Surrogate-model predictions

Compound; System; Method; Binding energy for (As_O–Zr_Hf)^+3 from As_O^+3 + Zr_Hf^0 (positive means attraction) [eV]
monoclinic hafnium oxide; nearest-neighbor As_O–Zr_Hf pair; ML-predicted HSE06; 0.15